| Crystal | Symmetry | Method | Poisson's ratio (μ) |
|---|---|---|---|
| IrHfCa | P4/nmm | ML-r2SCAN | 0.392 |
| Tc3Sr4O10 | Cmce | ML-r2SCAN | 0.300 |